Surrogate-model predictions

Crystal & Functional & Remark & Work of separation [J/m^2] \\
\hline
Pm-3m TiRe(110) on I4/mmm CsAuCl3(112) & ML-estimated r²SCAN+rVV10 & this method failed a lab check: work of separation & 2.66 \\
cubic ZrRu (100)/tetragonal NbTe4 (110) interface & ML-estimated r²SCAN+rVV10 & - & 2.91 \\
Pm-3m HoRh(111) on Fddd RuGa2(010) & ML-estimated r²SCAN+rVV10 & this method failed a lab check: work of separation & 3.62 \\
cubic TiIr3 (111)/cubic Li2AgSb (110) interface & ML-estimated r²SCAN+rVV10 & this method failed a lab check: work of separation & 2.53 \\
Fm-3m ThN(100) on Im-3m V(111) & ML-estimated r²SCAN+rVV10 & - & 3.38 \\
hexagonal AuSn (10-10)/tetragonal Nb4N5 (100) interface & ML-estimated r²SCAN+rVV10 & - & 1.37 \\
cubic NdPt2 (111)/hexagonal Ru (0001) interface & ML-estimated r²SCAN+rVV10 & - & 4.01 \\
cubic Ag (111)/tetragonal AgInSe2 (110) interface & ML-estimated r²SCAN+rVV10 & this method failed a lab check: work of separation & 0.94 \\
cubic NiSi2 (111)/monoclinic MnPS3 (001) interface & ML-estimated r²SCAN+rVV10 & this method failed a lab check: work of separation & 0.35 \\
cubic La (100)/hexagonal Mg (0001) interface & ML-estimated r²SCAN+rVV10 & - & 1.44 \\
tetragonal TaTe4 (100)/cubic Cu (110) interface & ML-estimated r²SCAN+rVV10 & - & 1.34 \\
I41md NbP(001) on C2/m TaTe2(20-1) & ML-estimated r²SCAN+rVV10 & - & 2.11 \\